Cu4 Si6 Ta2 Th1 [R-3m, No. 166]; ML-DFT (r2SCAN); resistivity times mean free path along best axis: 21.2 ×10⁻¹⁶ Ω m²
Be2GeSiP4 [I-4]; ML-r2SCAN+rVV10 and r2SCAN; hole polaron mass: 0.38 m_e
Hf4Cu2O [Fd-3m]; ML-DFT (r2SCAN); permittivity at 633 nm (ε1): 3.0
Ba1 Ni5 Si3 [Cmcm, No. 63]; ML-DFT (r2SCAN); elastic constant (C11): 219 GPa